Calculated results with some random noise added

| Crystal | Symmetry | System | Theory | Remark | Result |
|---|---|---|---|---|---|
| SnO2 | P42/mnm | migration of interstitial Na, rutile, charge +1 | approximate HSE06 | - | activation energy for migration (along [0 0 1]) 0.4 eV |
| HfZrO4 | Pc | Ti in place of one Hf atom next to Y on the Hf site, an ordered alloy | approximate HSE06 | the host may rearrange around Ti_Hf–Y_Hf(+1) | complex binding energy, Ti_Hf(+1) + Y_Hf(0) → Ti_Hf–Y_Hf(+1) 0.06 eV |
| bixbyite In2O3 | - | Ge on In's site next to Mg on In's site | approximate HSE06 | - | +1/0 transition level relative to the CBM (downward) 1.97 eV |
| Si-I | - | Au on the Si site paired with Se replacing a Si atom | approximate HSE06 | - | pair binding energy at total charge +1 1.14 eV |
| monoclinic Ga2O3 | - | nearest-neighbor pair of N substituting for O and Cl at an O site | approximate HSE06 | - | transition level below conduction band (+1/0) 2.21 eV |
| rutile GeO2 | - | Sc_Ge bound to a nearest-neighbour Ge vacancy carrying total charge -5 | approximate HSE06 | The guest and the vacancy have formal charges of one sign, so they may repel, and be kept together only by the definition | hopping barrier for long-range diffusion (along [0 0 1]) 2.89 eV |
| monoclinic ZrO2 | - | nearest-neighbour pair of Ge substituting for Zr and Nb substituting for Zr | approximate HSE06 | - | +1/-1 ionization level above the VBM 3.86 eV |
| quartz (SiO2) | P3221 | Al on Si's site next to Zr on Si's site | approximate HSE06 | - | binding energy for all-neutral constituents 0.11 eV |
| Ge | - | mobile interstitial He carrying total charge 0, diamond-cubic | approximate HSE06 | - | migration energy (in all three dimensions) 0.22 eV |
| α-Al2O3 | R-3c | one N atom in place of a host O atom next to a single Zr atom replacing Al | approximate HSE06 | - | thermodynamic +2/+1 level above the valence band 1.47 eV |
| monoclinic HfO2 | - | complex of Mg substituting for Hf and Sc substituting for Hf | approximate HSE06 | the host may rearrange around Mg_Hf–Sc_Hf(+2); the host may rearrange around Mg_Hf–Sc_Hf(+1) | +2/+1 charge-state transition energy above the VBM 0.36 eV |
| TiO2 | P42/mnm | Be on interstitial sites in the +2 charge state, rutile | approximate r2SCAN | - | migration barrier (along [0 0 1]) 0.96 eV |